Estimated by a model fitted to DFT

compound	theory	work of separation [J/m²]
NbAu$_{2}$ (11$\bar{2}$0) deposited on Rh (111)	estimated r2SCAN+rVV10	4.4